monoclinic BiVO4(010)/tetragonal ZrO2(001) interface by ML-r²SCAN+rVV10 with HSE06 band edges => band offset VBM(BiVO4) − VBM(ZrO2) 0.89 eV
ML PdSe2/Co(10-10) by ML-r²SCAN+rVV10 => Wad (unrelaxed) 3.57 J/m2